At the ML-HSE06 level, the YTcF<sub>7</sub> (0 0 1) surface (P2<sub>1</sub>) (from the bulk band edges) shows a VBM depth below vacuum of 10.1 eV.

At the ML-r2SCAN level, a dilute W solute in Cu (Fm-3m) shows a solution energy referenced to the solute's elemental chemical potential of 2.6 eV.